Estimated by a model fitted to DFT

estimated DFT-HSE06 predicts that a nearest-neighbor Sb<sub>C</sub>–H<sub>i</sub> pair in 4H-SiC has a binding energy for (Sb<sub>C</sub>–H<sub>i</sub>)<sup>••</sup> formed from Sb<sub>C</sub><sup>•</sup> + H<sub>i</sub><sup>•</sup> (energy cost of separating the pair) of -0.09 eV. ML-DFT-HSE06 predicts that a nearest-neighbor V<sub>O</sub>–C<sub>i</sub> pair in rutile SnO<sub>2</sub> in P4<sub>2</sub>/mnm, #136 has a binding energy for neutral pair from neutral constituents (energy cost of separating the pair) of 1.67 eV. ML-estimated DFT-HSE06 gives a nearest-neighbor Fe<sub>Al</sub>–Ga<sub>Al</sub> pair in corundum (Al<sub>2</sub>O<sub>3</sub>) a binding energy for neutral pair from neutral constituents (energy cost of separating the pair) of 0 eV. ML-estimated DFT-HSE06 predicts that a nearest-neighbor Fe<sub>Zr</sub>–Sc<sub>Zr</sub> pair in monoclinic ZrO<sub>2</sub> has a binding energy for (Fe<sub>Zr</sub>–Sc<sub>Zr</sub>)′′ formed from Fe<sub>Zr</sub>′ + Sc<sub>Zr</sub>′ (energy cost of separating the pair) of -0.15 eV. ML-predicted DFT-HSE06 predicts that a Mn dopant on a Hf site complexed with vanadium at an interstitial site in monoclinic HfO<sub>2</sub> in P2<sub>1</sub>/c, #14 has a binding energy for (Mn<sub>Hf</sub>–vanadium<sub>i</sub>)′ formed from Mn<sub>Hf</sub>′′ + vanadium<sub>i</sub><sup>•</sup> (energy cost of separating the pair) of 1.58 eV. ML-predicted DFT-HSE06 predicts that a nearest-neighbor Nb<sub>Ga</sub>–Ti<sub>Ga</sub> pair in wurtzite GaN in P6<sub>3</sub>mc, #186 has a binding energy for neutral pair from neutral constituents (energy cost of separating the pair) of 0.4 eV. ML-DFT-HSE06 predicts that a nearest-neighbor Mn<sub>i</sub>–Ni<sub>i</sub> pair in rhombohedral perovskite LaAlO<sub>3</sub> has a binding energy for (Mn<sub>i</sub>–Ni<sub>i</sub>)<sup>••••</sup> formed from Mn<sub>i</sub><sup>••</sup> + Ni<sub>i</sub><sup>••</sup> (energy cost of separating the pair) of -0.34 eV. ML-predicted DFT-HSE06 predicts that Cd on Ge's site next to P on Ge's site in alpha-quartz GeO2 in P3121 has a binding energy for n-type limit, E<sub>F</sub> = E<sub>c</sub> (energy cost of separating the pair) of 1.64 eV. estimated DFT-HSE06 gives a nearest-neighbor Sn<sub>La</sub>–V<sub>O</sub> pair in A-La<sub>2</sub>O<sub>3</sub> a binding energy for E<sub>F</sub> = E<sub>v</sub> + E<sub>g</sub>/2 (energy cost of separating the pair) of 0.29 eV. ML-estimated DFT-HSE06 gives a nearest-neighbor S<sub>Si</sub>–Mn<sub>i</sub> pair in diamond cubic Si in Fd-3m, #227 a binding energy for (S<sub>Si</sub>–Mn<sub>i</sub>)<sup>••</sup> formed from S<sub>Si</sub><sup>•</sup> + Mn<sub>i</sub><sup>•</sup> (energy cost of separating the pair) of 0.78 eV. estimated DFT-HSE06 gives Be on Hf's site next to N on O's site in HfZrO4 in Pc (an ordered alloy) a binding energy for (Be<sub>Hf</sub>–N<sub>O</sub>)<sup>•••••</sup> formed from Be<sub>Hf</sub><sup>×</sup> + N<sub>O</sub><sup>•••••</sup> (energy cost of separating the pair) of 4.43 eV. estimated DFT-HSE06 predicts that a nearest-neighbor Si<sub>C</sub>–Li<sub>i</sub> pair in diamond (C) has a binding energy for (Si<sub>C</sub>–Li<sub>i</sub>)<sup>•</sup> formed from Si<sub>C</sub><sup>×</sup> + Li<sub>i</sub><sup>•</sup> (energy cost of separating the pair) of 0.22 eV. ML-DFT-HSE06 predicts that a nearest-neighbor Sc<sub>Si</sub>–V<sub>O</sub> pair in HfSiO<sub>4</sub> in I4<sub>1</sub>/amd, #141 has a binding energy for neutral pair from neutral constituents (energy cost of separating the pair) of 3.82 eV. ML-DFT-HSE06 predicts that a nearest-neighbor Be<sub>Si</sub>–Sn<sub>Si</sub> pair in β-Si<sub>3</sub>N<sub>4</sub> in P6<sub>3</sub>/m, #176 has a binding energy for (Be<sub>Si</sub>–Sn<sub>Si</sub>)′′ formed from Be<sub>Si</sub>′′ + Sn<sub>Si</sub><sup>×</sup> (energy cost of separating the pair) of 0.13 eV. ML-estimated DFT-HSE06 gives Hf on Zn's site next to Nb on In's site in InGaZnO4 in P2/m (an ordered alloy) a binding energy for (Hf<sub>Zn</sub>–Nb<sub>In</sub>)<sup>••••</sup> formed from Hf<sub>Zn</sub><sup>••</sup> + Nb<sub>In</sub><sup>••</sup> (energy cost of separating the pair) of -0.84 eV. ML-predicted DFT-HSE06 gives a nearest-neighbor As<sub>Si</sub>–Sr<sub>Si</sub> pair in low quartz (SiO<sub>2</sub>) a binding energy for (As<sub>Si</sub>–Sr<sub>Si</sub>)<sup>•</sup> formed from As<sub>Si</sub><sup>•</sup> + Sr<sub>Si</sub><sup>×</sup> (energy cost of separating the pair) of 1.11 eV. ML-DFT-HSE06 predicts that a nearest-neighbor Ta<sub>Al</sub>–Mn<sub>i</sub> pair in wurtzite AlN in P6<sub>3</sub>mc, #186 has a binding energy for (Ta<sub>Al</sub>–Mn<sub>i</sub>)′ formed from Ta<sub>Al</sub>′ + Mn<sub>i</sub><sup>×</sup> (energy cost of separating the pair) of 1.55 eV. estimated DFT-HSE06 predicts that interstitial Cl next to interstitial F in diamond-cubic Ge in Fd-3m has a binding energy for E<sub>F</sub> = E<sub>v</sub> + E<sub>g</sub>/2 (energy cost of separating the pair) of 0.8 eV. estimated DFT-HSE06 predicts that a nearest-neighbor F<sub>P</sub>–Li<sub>Ga</sub> pair in cubic GaP has a binding energy for neutral pair from neutral constituents (energy cost of separating the pair) of 4.12 eV. estimated DFT-HSE06 gives Nb on W's site next to interstitial Ni in 2H-WS2 in P63/mmc a binding energy for neutral pair from neutral constituents (energy cost of separating the pair) of 1.25 eV. ML-DFT-HSE06 gives a nearest-neighbor C<sub>O</sub>–Co<sub>i</sub> pair in bixbyite In<sub>2</sub>O<sub>3</sub> a binding energy for (C<sub>O</sub>–Co<sub>i</sub>)<sup>•••</sup> formed from C<sub>O</sub><sup>••</sup> + Co<sub>i</sub><sup>•</sup> (energy cost of separating the pair) of -0.13 eV. ML-DFT-HSE06 predicts that O at an interstitial site complexed with vanadium at an interstitial site in h-BN has a binding energy for neutral pair from neutral constituents (energy cost of separating the pair) of 4.16 eV. ML-DFT-HSE06 predicts that a nearest-neighbor Hf<sub>Mg</sub>–S<sub>O</sub> pair in rock-salt MgO has a binding energy for (Hf<sub>Mg</sub>–S<sub>O</sub>)<sup>••</sup> formed from Hf<sub>Mg</sub><sup>••</sup> + S<sub>O</sub><sup>×</sup> (energy cost of separating the pair) of 0.07 eV. estimated DFT-HSE06 gives As on Mo's site next to C on S's site in 2H-MoS2 in P63/mmc a binding energy for E<sub>F</sub> = E<sub>v</sub> + E<sub>g</sub>/2 (energy cost of separating the pair) of 0.55 eV.